Values estimated by a neural network for real and hypothetical materials (not calculations):

In0.6875Al0.3125As0.9375P0.0625–In0.1875Al0.6875Ga0.125As heterointerface (substrate: InP(001))
functional: ML-HSE06 + SOC
predicted bandgap of In0.6875Al0.3125As0.9375P0.0625: 1.1 eV

TiRuSi (Ima2)
functional: ML-r2SCAN meta-GGA
rms Fermi velocity ⟨v_F²⟩^(1/2): 2.4 ×10⁵ m/s

LaIrTi2 (Cmcm)
functional: ML-r2SCAN meta-GGA
smallest principal value of unscreened ħω_p: 2.4 eV

MnVMo2Ir6Rh (P1)
functional: ML-r2SCAN meta-GGA
largest spin magnetic moment in an atom-centered sphere: 3.5 μB

Cs12RhOs3F28 (Immm)
functional: ML-r2SCAN meta-GGA
E(lowest non-FM order) − E(FM): -1 meV per magnetic atom

Li2ReSbWO10 (R3)
functional: ML-r2SCAN shifted to the HSE06 gap
predicted absorption onset relative to the band gap: 0.15 eV

Al3Ni (P2/m)
functional: ML-r2SCAN meta-GGA
imaginary part of the interband dielectric function at 1 eV: 36

Ga0.875In0.125As–InAs0.5625P0.1875Sb0.25 heterointerface (substrate: InP0.875Sb0.125(110))
functional: ML-HSE06 + SOC
predicted bandgap of InAs0.5625P0.1875Sb0.25: 0.23 eV

Rb2BeCl4 (P21/m)
functional: ML-r2SCAN+rVV10
spacing of the two lowest CBs: 1.1 eV

Sr3Hf2TiO9 (P-3m1)
functional: ML-r2SCAN meta-GGA
hole Fröhlich coupling constant: 4

Re2TeSe2S (P2_13), neutral vacant S site (Va_S)
functional: ML-r2SCAN+rVV10
vacancy-induced change in total magnetic moment: 0.00 μB

BaHgTe2 (Pmmn)
functional: ML-r2SCAN+rVV10
formation enthalpy with spin-orbit coupling: -1.1 eV/atom

K2CdSnF6 (P2_1)
functional: ML-r2SCAN+rVV10
me*[001]: 0.9 m_0

NaNiInF6 (P-31c), at 300 K
functional: ML-r2SCAN+U
heat-capacity-weighted anharmonic phonon linewidth as a percentage of frequency: 3.3

LaSrSc2 (Cmmm)
functional: ML-r2SCAN meta-GGA
C_abs/V of a small sphere in water (400–700 nm): 24 μm²/μm³

Cs12AlB3Sb2As6 (P6_3/mmc)
functional: ML-r2SCAN+rVV10 shifted to the HSE06 gap
long-wavelength limit of the optical refractive index n∞: 2.4

CaRuGe (Cmmm)
functional: ML-r2SCAN meta-GGA
D_calc: 5.9 g/cm^3

Mn3In3HfSbO12 (P-1)
functional: ML-r2SCAN meta-GGA
total infrared absorption intensity: 15126 km/mol

Ca2Ni3ZnGe4 (P-4m2)
functional: ML-r2SCAN meta-GGA
imaginary part of the interband dielectric function at 1.25 eV: 21

BiAlS4 (P2/c)
functional: ML-r2SCAN meta-GGA
average speed of sound: 2.4 km s⁻¹

NiZn2O3 (Cmc2_1)
functional: ML-r2SCAN meta-GGA
hole density-of-states effective mass: 5 m_0

Mg2AlInTe2As2 (R3m)
functional: ML-HSE06 hybrid DFT
predicted min. direct gap: 1.4 eV

NiCoAs2O7 (P1)
functional: ML-r2SCAN+U and HSE06
longitudinal piezoelectric e constant maximised over direction: 0.6 C/m2

Fr2SnICl3 (I4mm)
functional: ML-r2SCAN+rVV10 shifted to the HSE06 gap
α at 589 nm (direct transitions only): 3 per μm